Surrogate-model predictions

| Compound | Functional | Remark | Work of separation [J/m^2] |
|---|---|---|---|
| hexagonal NbN(10-11) on a tetragonal CsN3(110) substrate | ML-r2SCAN+rVV10 | this method failed a lab check: work of separation | 0.86 |
| L21 Co2FeAl(100) on a cubic Si(100) substrate | ML-r2SCAN+rVV10 | this method failed a lab check: work of separation | 5.24 |
| cubic CoSi(111) on a hexagonal Zr(10-10) substrate | ML-r2SCAN+rVV10 | - | 4.87 |
| P21/m V2O5(001) on Fm-3m KBr(110) | ML-r2SCAN+rVV10 | - | 0.28 |
| L12 VIr3(100) on an oP10-CrB4(101) substrate | ML-r2SCAN+rVV10 | - | 5.53 |
| hexagonal Ta4AlC3(0001) on a tetragonal Ca4As2O(101) substrate | ML-r2SCAN+rVV10 | this method failed a lab check: work of separation | 1.84 |
| Zn(0001) on YTaO4(−111) (M′-fergusonite structure) | ML-r2SCAN+rVV10 | this method failed a lab check: a work of adhesion's change between two substrates | 0.47 |
| tetragonal TiSb2(110) on a hexagonal Ti(0001) substrate | ML-r2SCAN+rVV10 | - | 3 |